Compound & Symmetry & Case & Functional & Result \\
\hline
TbSbS & Pnma & - & ML-r²SCAN+rVV10 & volume 23.6 Å³/atom \\
Sr$_2$Ga$_3$Fe$_7$AgSn$_4$Mo$_3$ & No. 225 & - & ML-r2SCAN & permittivity at 633 nm (ε2) 20.7 \\
HfZrRh$_2$Sb$_2$ & No. 115 & - & ML-r2SCAN & predicted band gap with spin-orbit coupling 1.17 eV \\
Sr4La2Ga12Pd9Rh3 & P63/mmc & - & ML-r2SCAN & Poisson ratio 0.330 \\
Y$_6$Pt$_2$La$_3$Se & No. 12 & - & ML-r²SCAN+rVV10 & reflectance (633 nm) 54.4 % \\
LaRh$_4$B$_4$ & No. 137 & (101) surface plane & ML-r2SCAN & tensile surface stress averaged over directions 2.13 N/m \\
SrPdSn & No. 62 & neutral Sn vacancy defect (v$_\text{Sn}$), Sn-rich & ML-r2SCAN & unrelaxed formation energy 2.41 eV \\
barium silver bismuth sulfide (BaAgBiS₃) & P2₁/m, monoclinic & - & ML-r²SCAN shifted to the HSE06 gap with spin–orbit coupling & refractive index at long wavelengths 2.85 \\